# Output of a DFT surrogate (not calculations)

compound & space group & method & predicted bandgap energy [eV] \\
\hline
UCuBi$_2$MoO$_{10}$ & P4$_2$/m & ML-HSE06 hybrid DFT & 2.88 \\
NaHgBr3 & Cmc21 & ML-HSE06 hybrid DFT & 2.94 \\
C18H14F4N2O2 & P-1 & ML-DD-r2SCANH with spin-orbit coupling & 5.69 \\
CoAlSbS$_4$ & P4$_1$22 & ML-HSE06 hybrid DFT & 1.10 \\
orthorhombic UTe9O30 & Pmma & ML-HSE06 hybrid DFT & 2.65 \\
CaGdCuSe$_3$ & Cmcm & ML-HSE06 hybrid DFT & 1.89 \\
BaZr$_6$Se$_{11}$O$_3$ & Cc & ML-HSE06 hybrid DFT & 1.52 \\
Ga2AlP3HCl & C2/m & ML-HSE06 hybrid DFT & 2.35 \\
C3H9BF3P & P21/m & ML-HSE06 hybrid DFT & 7.92 \\
AlVBi$_6$W$_3$O$_{25}$ & P$\bar{1}$ & ML-HSE06 hybrid DFT & 1.71 \\
BaBO$_2$(OH) & P2$_1$/c & ML-HSE06 hybrid DFT & 6.13 \\
Mg4Ge5Te3O18 & C2/c & ML-HSE06 hybrid DFT & 4.06 \\